# Estimates from a network trained on simulations for real and hypothetical materials (not first-principles results)

* amorphous SiO2–GeO2 (60 mol% SiO2, 40 mol% GeO2): ML-r2SCAN+rVV10 (remark: a learned potential made the glass) density ρ 2.79 g/cc
* amorphous Hf96Ta4 oxide: ML-r2SCAN+rVV10 (remark: a learned potential made the glass) density ρ 9.50 g/cc
* amorphous Ca66Y21Si13 (at.%): ML-DFT-r2SCAN (remark: a learned potential made the glass) density ρ 2.20 g/cc
* amorphous Ti61Sb25Zr14 oxide: ML-r2SCAN+rVV10 (remark: a learned potential made the glass) density ρ 4.65 g/cc
* amorphous Ni90Zr3P7 (at.%): ML-DFT-r2SCAN (remark: a learned potential made the glass) density ρ 8.68 g/cc
* amorphous ZrO2–TeO2 (51 mol% ZrO2, 49 mol% TeO2): ML-r2SCAN+rVV10 (remark: a learned potential made the glass) density ρ 5.29 g/cc
* amorphous Zr0.92Al0.08O0.09N1.24: ML-r2SCAN+rVV10 (remark: a learned potential made the glass) density ρ 5.46 g/cc
* amorphous Fe82B13Al5: ML-DFT-r2SCAN (remark: a learned potential made the glass) density ρ 7.21 g/cc